Predictions of a model fitted to DFT for known or invented materials:

| Compound | Symmetry | Case | Theory | Isotopically pure lattice thermal conductivity [W/(m K)] |
|---|---|---|---|---|
| tetragonal ordered ZnS0.2Se0.8 | I-4m2 | at 300 K | ML-r²SCAN | 14.9 |